Approximate values from a learned model for possibly hypothetical materials (not first-principles results):

ML-r2SCAN+D3 gives amorphous Se42As29Ge21Si8 (remark: a learned potential made the glass) a formation energy per atom of -0.10 eV per atom.
ML-DFT-r2SCAN gives amorphous Si0.89Zr0.11O1.22N0.52 (remark: a learned potential made the glass) a formation energy per atom of -2.31 eV per atom.
ML-DFT-r2SCAN gives amorphous Mg0.64Si0.36O0.87N0.32 (remark: a learned potential made the glass) a formation energy per atom of -2.37 eV per atom.
ML-DFT-r2SCAN predicts that amorphous SiO2-La2O3-TiO2 (24.2 mol% La2O3 and 3.7 mol% TiO2, balance SiO2) (remark: a learned potential made the glass) has a formation energy per atom of -3.28 eV per atom.
ML-DFT-r2SCAN gives amorphous As oxynitride with 5% N (remark: a learned potential made the glass) a formation energy per atom of -1.72 eV per atom.
ML-DFT-r2SCAN gives amorphous Si0.84Sc0.16O1.23N0.46 (remark: a learned potential made the glass) a formation energy per atom of -2.44 eV per atom.
ML-DFT-r2SCAN gives amorphous Si63Y23Ta14 oxynitride with 12% N (remark: a learned potential made the glass) a formation energy per atom of -2.86 eV per atom.
ML-r2SCAN+D3 predicts that amorphous Te70Ge26Si4 (remark: a learned potential made the glass) has a formation energy per atom of 0.06 eV per atom.
ML-DFT-r2SCAN predicts that amorphous Al66Ge29Sr5 oxide (remark: a learned potential made the glass) has a formation energy per atom of -2.81 eV per atom.
ML-DFT-r2SCAN predicts that amorphous SiO2-SrO-Al2O3 (43.7 mol% SrO and 9.3 mol% Al2O3, balance SiO2) (remark: a learned potential made the glass) has a formation energy per atom of -3.16 eV per atom.
ML-r2SCAN+D3 gives amorphous Te67Se15Si11As7 (remark: a learned potential made the glass) a formation energy per atom of 0.02 eV per atom.
ML-DFT-r2SCAN predicts that amorphous Si0.8La0.2O1.41N0.33 (remark: a learned potential made the glass) has a formation energy per atom of -2.67 eV per atom.